Estimated by a model fitted to DFT

Crystal; Symmetry; System; Functional; Result
cubic BAs; F-43m; nearest-neighbour configuration of F at a site normally held by As and S at a site normally held by As; ML-predicted HSE06; charge-conserving binding energy for F_As(0) + S_As(+1) → F_As–S_As(+1) 0.77 eV
InGaZnO4; P2/m; Al_Ga substitutional defect as a nearest neighbour of the Ti-on-Zn substitution, an ordered alloy; ML-predicted HSE06; binding energy associated with Al_Ga(0) + Ti_Zn(+2) → Al_Ga–Ti_Zn(+2) 0.02 eV